CsNaPdSb2 (Cmcm), Pd and Cs on each other's sites, charge: 0 by ML-r2SCAN+rVV10 => total energy change on exchanging the positions of two nearby atoms 2.7 eV
Np2Pd2In (P4/mbm), Np and In on each other's sites, charge: 0 by ML-r2SCAN => total energy change on exchanging the positions of two nearby atoms 1.3 eV
La4Rh7Ge6 (No. 229), interchange of one Ge atom and one Rh atom, charge: 0 by ML-r2SCAN => total energy change on exchanging the positions of two nearby atoms 1.7 eV
ScGa2 (No. 227), interchange of one Ga atom and one Sc atom, charge: 0 by ML-r2SCAN => total energy change on exchanging the positions of two nearby atoms 2.7 eV
Bi3ScS6 (R-3), Bi and Sc on each other's sites, charge: 0 by ML-r2SCAN+rVV10 => total energy change on exchanging the positions of two nearby atoms 0.4 eV
Bi2CuInO6 (No. 10), interchange of one In atom and one Bi atom, charge: 0 by ML-r2SCAN => total energy change on exchanging the positions of two nearby atoms 0.8 eV
MgBi2S4 (No. 227), interchange of one Mg atom and one Bi atom, charge: 0 by ML-r2SCAN => total energy change on exchanging the positions of two nearby atoms 0.7 eV
CuMgIn (No. 189), interchange of one In atom and one Mg atom, charge: 0 by ML-r2SCAN => total energy change on exchanging the positions of two nearby atoms 0.4 eV
La4TiSiO10 (No. 15), interchange of one Si atom and one La atom, charge: 0 by ML-r2SCAN => total energy change on exchanging the positions of two nearby atoms 4.8 eV
HfFeB4 (No. 55), interchange of one Hf atom and one B atom, charge: 0 by ML-r2SCAN => total energy change on exchanging the positions of two nearby atoms 6.5 eV
Pd2AlO6 (No. 10), interchange of one Pd atom and one Al atom, charge: 0 by ML-r2SCAN => total energy change on exchanging the positions of two nearby atoms 0.3 eV
(NO2)8TaSb7F48 (No. 71), interchange of one O atom and one Sb atom, charge: 0 by ML-r2SCAN => total energy change on exchanging the positions of two nearby atoms 5.4 eV
Sc2Cd2O (No. 227), interchange of one Sc atom and one Cd atom, charge: 0 by ML-r2SCAN => total energy change on exchanging the positions of two nearby atoms 3.0 eV
Rb2ZnSnF6 (No. 225), interchange of one Rb atom and one Sn atom, charge: 0 by ML-r2SCAN => total energy change on exchanging the positions of two nearby atoms 0.6 eV
Ti10Al6C (No. 162), interchange of one Al atom and one Ti atom, charge: 0 by ML-r2SCAN => total energy change on exchanging the positions of two nearby atoms 1.1 eV
As2GeS4 (Pnma), Ge and As on each other's sites, charge: 0 by ML-r2SCAN => total energy change on exchanging the positions of two nearby atoms 0.9 eV